Output of a DFT surrogate.

With ML-HSE, we obtain for the (100) face of tetragonal Fe2Ba3O6 (P42, No. 77) (from the bulk band edges) an ionization energy of 4.36 eV. With ML-r²SCAN, we obtain for the Y5Sn3/Si(001) interface an interface energy of 0.24 J/m². Calculations on the junction between Al0.375Ga0.625As0.875P0.125 and Cd0.5625Mg0.4375S, pseudomorphic on GaAs(001) with ML-HSE06 + SOC (remark: this method failed a lab check) yield an electron barrier from the first layer into the second of -0.62 eV. With ML-r2SCAN+rVV10, we obtain for amorphous Te0.6Sn0.4 (remark: a learned potential made the glass) a density of 5.94 g/cm³. Calculations on amorphous Al63Hf23Si14 oxide with ML-r2SCAN+rVV10 (remark: a learned potential made the glass) yield a Young's modulus of 140 GPa. With ML-r2SCAN+rVV10 with HSE06 band edges, we obtain for a film of hexagonal MnSb(10-10) on cuprite Cu2O(110) (remark: this method failed a lab check) an electron barrier of 0.90 eV. Calculations on amorphous Ti0.46Ta0.32La0.16Ba0.06O2.02 with ML-r2SCAN+rVV10 (remark: a learned potential made the glass) yield a Young's modulus of 95 GPa. Calculations on rhombohedral Sr4Te3O (R3m, No. 160) with ML-r2SCAN+rVV10 yield a mean lattice thermal conductivity with one isotope of each element at 300 K by the Boltzmann equation in r2SCAN of 1.13 W/(m K). Calculations on the junction between InAs0.1875P0.8125 and AlAs0.5Sb0.5, pseudomorphic on InAs(001) with ML-HSE06 + SOC (remark: this method failed a lab check) yield an electron barrier from the first layer into the second of 0.70 eV. Calculations on the ZrO2/VTl interface with ML-r²SCAN (remark: a learned potential made the glass; this method failed a lab check) yield an effective work function of 4.00 eV. Calculations on an Al(110) contact to 1L-BiOBr with ML-r2SCAN+rVV10 yield a unrelaxed work of separation of 0.31 J/m². With ML-r2SCAN+rVV10, we obtain for Cu2SnTeSe2 (Cmc21) a plasma frequency of 0.49 eV.